Estimates, from a fitted model

For each compound: ML-estimated bandgap [eV]; ML-estimated linear thermal expansion coefficient [ppm/°C]; ML-estimated formation enthalpy [eV atom⁻¹]; ML-estimated static dielectric constant
BaAs 0.71, 16, -1.2, 13
Na0.85K0.15La2VO6 3.17, 13, -3.2, 16
HoFe0.7Cr0.3O3 1.92, 9, -2.9, 23
GaAgW2S8 1.74, 12, -0.55, 10
CsTbSe4 1.69, 20, -1.4, 11
Y3P3Pb2Se4O24 4.59, 11, -2.1, 15
SiO1.3S0.7 6.07, 9, -2.3, 4.7
B0.95C0.05 1.76, 5.5, -0.08, 10
BaCrCuS3 1.18, 13, -1.3, 15
Tb6ZrSnS12 1.78, 12, -2.1, 27
Tl8SiSe6 1.07, 21, -0.40, 27
TlAs2 0.46, 16, -0.02, 30
K2In3AgS6 2.28, 17, -0.9, 10
Ag0.4Na1.6LiGaP2 1.74, 20, -0.57, 14
Ag0.06Na0.94I 5.01, 44, -1.4, 7.1
FeSnS 0.37, 15, -0.38, 32